These calculated values have been blurred a little, so none is exact.

Approximate HSE06 | the (V_{As}–V_{B}) defect complex in cubic boron monoarsenide (remark: v_As–v_B can rearrange into a lower defect; v_As(0) can rearrange into a lower defect) | pair binding energy (positive if bound) for neutral pair from neutral constituents | 2.3 eV
Going by approximate HSE06, the pair binding energy (positive if bound) for neutral pair from neutral constituents for the (Li_{Ga}–Li_{Ga}) defect complex in beta-gallia (No. 12) should be 2.11 eV.
When the (Al_{Zr}–Ta_{Hf}) defect complex in hafnium zirconate (No. 7, an ordered alloy) is treated with approximate HSE06, the pair binding energy (positive if bound) for neutral pair from neutral constituents is about 4.05 eV.
For the pair binding energy (positive if bound) for neutral pair from neutral constituents of the (In_{Ga}–Si_{As}) defect complex in zinc blende gallium monoarsenide (remark: In_Ga–Si_As(0) may not be converged), approximate HSE06 yields about 0.1 eV.
Note on the (As_{Ga}–Zn_{Ga}) defect complex in zinc blende gallium monoarsenide: pair binding energy (positive if bound) for neutral pair from neutral constituents with approximate HSE06 is about 0.66 eV.
In the approximate HSE06 description of vanadium (V, which isn't a vacancy) on Si's site next to interstitial H in 4H-SiC (P63mc), the pair binding energy (positive if bound) for neutral pair from neutral constituents is about 1.53 eV.
The approximate HSE06 value of the pair binding energy (positive if bound) for neutral pair from neutral constituents for the (V_{O}–H_{i}) defect complex in hafnium zirconate (No. 7, an ordered alloy) (remark: the atom fills the vacancy) is 2.3 eV.
Approximate HSE06 predicts the pair binding energy (positive if bound) for neutral pair from neutral constituents for the (Be_{Al}–Hf_{Al}) defect complex in 2H-aluminium nitride to be 5.1 eV.
If you need the pair binding energy (positive if bound) for neutral pair from neutral constituents for the (In_{Ga}–Si_{Ga}) defect complex in hexagonal gallium mononitride, approximate HSE06 gives 0.5 eV.
Turning to the (Li_{Zn}–V_{Ga}) defect complex in indium gallium zinc oxide (No. 10, an ordered alloy) (remark: Li_Zn–v_Ga(0) can rearrange into a lower defect; Li_Zn–v_Ga can rearrange into a lower defect; the host may rearrange around v_Ga(0); v_Ga can rearrange into a lower defect), the approximate HSE06 pair binding energy (positive if bound) for neutral pair from neutral constituents amounts to about 1.62 eV.
For the (Ga_{Sb}–Te_{Sb}) defect complex in zinc blende gallium(III) antimonide (No. 216) (remark: Ga_Sb(0) may not be converged), the pair binding energy (positive if bound) for neutral pair from neutral constituents expected from approximate HSE06 is 0.59 eV.
